Mo(110) on ReO3(110) (rhenium trioxide structure) by ML-r2SCAN+rVV10 => spacing 1.11 Å